{"compound": "manganese calcium oxide Mn3CaO7", "space_group": "P2_1/m", "method": "ML-r2SCAN+U", "effective mass (holes) [m_e]": 7}
{"compound": "CaLiSbSiO6", "space_group": "P4_2/n", "method": "ML-r2SCAN", "effective mass (holes) [m_e]": 5}